Approximate values from a learned model for real and hypothetical materials (not first-principles results).

Ta4CuSe4S4 (P6_3/mmc) / ML-r2SCAN, quasi-harmonic to first order / r2SCAN-calculated average linear thermal expansivity at T = 300 K: 12 ppm/°C
BaMgF4 (C2/c) / ML-r2SCAN, quasi-harmonic to first order / r2SCAN-calculated average linear thermal expansivity at T = 300 K: 20 ppm/°C